Estimates, from a fitted model

ML-estimated band gap [electron-volts]:
Rb2CdGe3S8: 3.03
KNaI2: 5.60
Rb4PbSe3: 2.00
CuTa3O8: 2.22
Rb4MnI6: 3.98
Rb0.7Cs1.3AgFeF6: 3.02
Rb3BiSe3: 1.78
MnMgTe2: 2.35
BaSr4EuS6: 2.54
Lu2HgO4: 3.39
InHSe0.04S1.96: 2.72
TlAgHfSe3 (Cmcm, #63): 1.03
B5.95In0.05P: 3.27
K3NaGe3Se8: 2.29
RbI0.9Cl0.1 (Fm-3m, #225): 5.88
SbP2AuS6: 1.82
Li2GeSe3: 2.17
RbCr5S3.2O4.8: 1.55
Na2Zr2SO10: 4.85
Er5Se3Sb3: 0.65
Co3(IO4)2: 3.13
Cs4HgHoAgSe5: 2.28
InAl3N4: 3.98
SnS1.65Se0.35: 1.93